AlAu on amorphous HfSiO4 with 2 O/nm² between them by ML-r2SCAN (remark: a learned potential made the glass) → unrelaxed work of separation 1.63 J/m²
CuZr–a-Al2O3 interface by ML-r2SCAN (remark: a learned potential made the glass) → unrelaxed work of separation 2.91 J/m²
Al3Tc–a-ZrO2 interface by ML-r2SCAN (remark: a learned potential made the glass) → unrelaxed work of separation 2.04 J/m²
Tc3Ag–a-HfO2 interface by ML-r2SCAN (remark: a learned potential made the glass) → unrelaxed work of separation 1.21 J/m²
Sc3Ni on amorphous Al2O3 by ML-r2SCAN (remark: a learned potential made the glass) → unrelaxed work of separation 4.03 J/m²
crystalline Zr3TiN4–a-Al2O3 interface, with 2 O/nm² at the interface by ML-r2SCAN (remark: a learned potential made the glass) → unrelaxed work of separation 3.33 J/m²
Pt3Tc–a-HfO2 interface by ML-r2SCAN (remark: a learned potential made the glass) → unrelaxed work of separation 1.91 J/m²
crystalline Hf3Nb–a-Al2O3 interface, with 7 O/nm² at the interface by ML-r2SCAN (remark: a learned potential made the glass) → unrelaxed work of separation 2.32 J/m²
crystalline Hf3TaN4–a-HfSiO4 interface, with 7 O/nm² at the interface by ML-r2SCAN (remark: a learned potential made the glass) → unrelaxed work of separation 3.72 J/m²
CoSn–a-HfSiO4 interface by ML-r2SCAN (remark: a learned potential made the glass) → unrelaxed work of separation 0.19 J/m²
crystalline Nb3IrC4–a-ZrO2 interface by ML-r2SCAN (remark: a learned potential made the glass) → unrelaxed work of separation 1.63 J/m²
Re3Ru–a-HfO2 interface by ML-r2SCAN (remark: a learned potential made the glass) → unrelaxed work of separation 2.41 J/m²
V3Pd on amorphous HfO2 with 7 O/nm² between them by ML-r2SCAN (remark: a learned potential made the glass) → unrelaxed work of separation 2.95 J/m²
IrMo–a-ZrO2 interface by ML-r2SCAN (remark: a learned potential made the glass) → unrelaxed work of separation 2.97 J/m²
Re3Ru–a-SiO2 interface by ML-r2SCAN (remark: a learned potential made the glass) → unrelaxed work of separation 1.10 J/m²
Sn3Cr–a-Al2O3 interface by ML-r2SCAN (remark: a learned potential made the glass) → unrelaxed work of separation 0.43 J/m²
Mn3Mg–a-Al2O3 interface by ML-r2SCAN (remark: a learned potential made the glass) → unrelaxed work of separation 1.67 J/m²
crystalline Hf3WN4–a-Al2O3 interface by ML-r2SCAN (remark: a learned potential made the glass) → unrelaxed work of separation 1.05 J/m²
crystalline Y3Ir on amorphous HfO2 by ML-r2SCAN (remark: a learned potential made the glass) → unrelaxed work of separation 3.71 J/m²
Bi3Ru–a-HfO2 interface by ML-r2SCAN (remark: a learned potential made the glass) → unrelaxed work of separation 0.14 J/m²
Au3Mo–a-HfSiO4 interface, with 4.5 O/nm² at the interface by ML-r2SCAN (remark: a learned potential made the glass) → unrelaxed work of separation 1.53 J/m²
Cd3Tl–a-Al2O3 interface by ML-r2SCAN (remark: a learned potential made the glass) → unrelaxed work of separation 0.39 J/m²
crystalline W3YC4–a-ZrO2 interface by ML-r2SCAN (remark: a learned potential made the glass) → unrelaxed work of separation 2.35 J/m²
Ba3Ti–a-Al2O3 interface by ML-r2SCAN (remark: a learned potential made the glass) → unrelaxed work of separation 2.59 J/m²
Rh3Mg–a-HfO2 interface by ML-r2SCAN (remark: a learned potential made the glass) → unrelaxed work of separation 2.60 J/m²
Tl3Ag–a-Al2O3 interface by ML-r2SCAN (remark: a learned potential made the glass) → unrelaxed work of separation 0.30 J/m²
CuHf–a-HfO2 interface, with 4.5 O/nm² at the interface by ML-r2SCAN (remark: a learned potential made the glass) → unrelaxed work of separation 3.91 J/m²
Mo3Sb–a-HfO2 interface by ML-r2SCAN (remark: a learned potential made the glass) → unrelaxed work of separation 0.81 J/m²
HfSc–a-Al2O3 interface, with 2 O/nm² at the interface by ML-r2SCAN (remark: a learned potential made the glass) → unrelaxed work of separation 3.91 J/m²
crystalline Ta3AuC4 on amorphous Al2O3 by ML-r2SCAN (remark: a learned potential made the glass) → unrelaxed work of separation 1.23 J/m²
Sr3Nb–a-HfO2 interface, with 2 O/nm² at the interface by ML-r2SCAN (remark: a learned potential made the glass) → unrelaxed work of separation 2.86 J/m²
SiIn on amorphous Al2O3 by ML-r2SCAN (remark: a learned potential made the glass) → unrelaxed work of separation 0.78 J/m²